Estimated by a model fitted to DFT

[surrogate HSE06] bixbyite In2O3, (Mo_In–H_i) defect complex (remark: shallow levels aren't counted): transition level ε(3+/2+) measured from the VBM = 1.98 eV
[estimated HSE06] monoclinic HfO2 in P21/c, Be on Hf's site next to Sn on Hf's site (remark: shallow levels aren't counted): transition level ε(2+/+) measured down from the CBM = 5.45 eV
[ML-predicted HSE06] 2H-MoS2 in P6_3/mmc, (Ba_Mo–Si_Mo) defect complex: E_bind for neutral pair from neutral constituents (energy cost of separating the pair) = 1.6 eV
[surrogate HSE06] beta-Ga2O3 in C2/m, Re on Ga's site next to Zn on Ga's site: E_bind for Re_Ga× + Zn_Ga′ ⇌ (Re_Ga–Zn_Ga)′ (energy cost of separating the pair) = 0.1 eV
[surrogate HSE06] 4H-SiC in P63mc, vanadium (V, which isn't a vacancy) on Si's site next to interstitial K: E_bind for Fermi energy at the conduction band edge (energy cost of separating the pair) = 0.96 eV
[ML-HSE06] zinc-blende Si0.5Ge0.5, (Sc_Ge–F_i) defect complex, compositionally ordered alloy: E_bind for Fermi energy at mid-gap (energy cost of separating the pair) = 0.68 eV
[ML-estimated HSE06] h-BN, (C_B–Ca_B) defect complex (remark: shallow levels aren't counted): transition level ε(0/-) measured down from the CBM = 0.65 eV
[ML-estimated HSE06] 2H-AlN, (Ga_N–Y_Al) defect complex: E_bind for Ga_N′ + Y_Al× ⇌ (Ga_N–Y_Al)′ (energy cost of separating the pair) = 0.33 eV
[ML-predicted HSE06] zircon-type ZrSiO4, (Li_i–Li_i) defect complex: E_bind for neutral pair from neutral constituents (energy cost of separating the pair) = 1.79 eV
[ML-HSE06] zinc-blende GaP, (Cl_P–O_P) defect complex (remark: shallow levels aren't counted): transition level ε(+/0) measured from the VBM = 1.74 eV
[estimated HSE06] alpha-SnO, (Cd_Sn–Na_i) defect complex (remark: shallow levels aren't counted): transition level ε(+/-) measured from the VBM = 0.19 eV
[ML-HSE06] monoclinic ZrO2, (La_Zr–Li_i) defect complex (remark: shallow levels aren't counted): transition level ε(-/2-) measured from the VBM = 5.21 eV
[estimated HSE06] β-Si3N4 in P63/m, C on Si's site next to C on Si's site: E_bind for C_Si× + C_Si• ⇌ (C_Si–C_Si)• (energy cost of separating the pair) = 1.36 eV
[ML-predicted HSE06] antiferrodistortive SrTiO3, (C_O–Nb_Sr) defect complex: E_bind for C_O••• + Nb_Sr•• ⇌ (C_O–Nb_Sr)••••• (energy cost of separating the pair) = 0.74 eV
[ML-HSE06] diamond-cubic Ge, (Al_Ge–Te_Ge) defect complex: E_bind for Al_Ge′ + Te_Ge•• ⇌ (Al_Ge–Te_Ge)• (energy cost of separating the pair) = 0.84 eV
[ML-HSE06] quartz-type GeO2, (In_Ge–S_O) defect complex (remark: shallow levels aren't counted): transition level ε(+/0) measured from the VBM = 2.16 eV